Surrogate-model predictions

ML-estimated HSE predicts that the Cr–Zn complex (Cr_i–Zn_Ga) in zinc-blende GaAs has a pair binding energy (Fermi level at the conduction band minimum, positive means attraction) of 0.18 eV. estimated HSE predicts that the O–C complex (O_i–C_O) in monoclinic Ga2O3 has a pair binding energy (C_O^{0} + O_i^{0} → (C_O–O_i)^{0}, positive means attraction) of 2.03 eV.